Estimates, from a fitted model

# ML-estimated polycrystalline shear modulus [GPa]; ML-estimated thermal conductivity [W/m·K]; ML-estimated bulk modulus [gigapascals]
Na<sub>0.6</sub>Ag<sub>0.4</sub>F, 21.0 2.20 55
Ca<sub>3</sub>Si<sub>0.71</sub>Ge<sub>0.29</sub>O, 44.9 1.40 67
Pd0.8Rh0.2, 60 61 190
CrCu<sub>2</sub>, 55 32.5 130
Si<sub>0.95</sub>Ge<sub>0.05</sub>Ir, 98 14.4 230
WNb, 84 133 240
Sc<sub>2</sub>H<sub>2</sub>C, 72 9.0 100
Mn<sub>2.55</sub>Fe<sub>0.45</sub>SnC, 64 5.7 110